Machine-learning estimates, not calculations

## 2H-aluminium nitride, Hf_Al–Cl_N complex
ML-hybrid DFT (HSE06) results
E_bind (Cl_N⁰ + Hf_Al⁰ → (Cl_N–Hf_Al)⁰, positive if bound): 1.22 eV

## m-hafnium(IV) oxide, Ti_Hf–Re_Hf complex
ML-hybrid DFT (HSE06) results
E_bind (neutral pair from neutral constituents, positive if bound): 0.26 eV

## InP (space group F-43m), Ti migration by the interstitial mechanism, zinc-blende, charge +1
estimated DFT (r2SCAN) results
migration barrier: 1.27 eV

## bixbyite diindium trioxide (space group Ia-3), V_O–I_O complex
surrogate hybrid DFT (HSE06) results
remark: shallow levels aren't counted
(3+/5+) transition level above the valence band: 0.12 eV